Surrogate-model predictions

Crystal; Functional; Remark; Interfacial work of separation [J m-2]
I41/amd LuPO4(110) on P63mc AlN(10-10); ML-predicted r2SCAN+rVV10; -; 1.27
K(110) coating on NbN(001) (rock salt type); ML-predicted r2SCAN+rVV10; this method has passed no lab check, and failed one on pairs that react; 0.65
Cmcm CaAg(111)/P4/mmm MnGa(001); ML-predicted r2SCAN+rVV10; -; 2.12
I4̄2d MgGeAs₂(001)/P3̄m1 SrMg₂Bi₂(0001); ML-predicted r2SCAN+rVV10; -; 0.89
Ag(111) on Al-ended Ti3AlC2(0001) (312 MAX structure); ML-predicted r2SCAN+rVV10; this method has passed no lab check, and failed one on pairs that react; 2.43
P6₂22 TaGe₂(101̄0)/Im3̄m Fe(110); ML-predicted r2SCAN+rVV10; -; 3.54
Im3̄m Ta(110)/F4̄3m BN(100); ML-predicted r2SCAN+rVV10; this method failed a lab check: work of separation; 4.28
P6₃/mmc Zn(0001)/Pm3̄m Cu₃Au(110); ML-predicted r2SCAN+rVV10; -; 2.48